Approximate values: calculated results with some random noise added.

At the approximate r2SCAN level, the change in the band discontinuities (GaAs minus germanium) for Pb_Ge at the GaAs/Ge(001) heterointerface (2D concentration of 0.78×10¹⁴ atoms per cm²) is about 0.0 eV.
In the approximate HSE06 description of interfacial Mn occupying Al or Ga lattice sites in the AlN/GaN(0001) heterostructure (2D concentration of 2.85×10¹⁴ atoms per cm²) (remark: a nearly equal site gives another shift), the change in the band offsets of AlN relative to GaN is about -0.24 eV.
System: interfacial Fe occupying Ga or In lattice sites in the In0.25Ga0.75N/GaN(0001) heterostructure (2D concentration of 2.85×10¹⁴ atoms per cm²) (remark: a nearly equal site gives another shift); functional: approximate r2SCAN; change in the band offsets of In0.25Ga0.75N relative to GaN: -0.01 eV.
Density functional theory with approximate r2SCAN puts the change in the band discontinuities (GaP minus silicon) for Pb in place of Si at the interface of GaP on Si(001) (1.69×10¹⁴ per cm²) at 0.13 eV.
The band alignment shift δ(E_Ge − E_Si) obtained with approximate r2SCAN for an interfacial C_Ge or C_Si defect in the Ge/Si(001) heterostructure (2D concentration of 1.69×10¹⁴ atoms per cm²) is about -0.02 eV.
We consider Sn in place of Ge or Si at the interface of Ge on Si0.25Ge0.75(001) (1.59×10¹⁴ per cm²) (remark: the alloy is an ordered stand-in), for which the approximate r2SCAN shift in band alignment of germanium with respect to Si0.25Ge0.75 is 0.00 eV.
We consider substitutional Bi on the As site at the Al0.25Ga0.75As/GaAs(001) interface (2D concentration of 1.56×10¹⁴ atoms per cm²), for which the approximate r2SCAN change in the band offsets of Al0.25Ga0.75As relative to GaAs is about 0.00 eV.
For reference, the approximate r2SCAN change in the band discontinuities (Si0.75Ge0.25 minus silicon) for Sn in place of Ge or Si at the interface of Si0.75Ge0.25 on Si(001) (1.69×10¹⁴ per cm²) (remark: the alloy is an ordered stand-in) is about 0.02 eV.
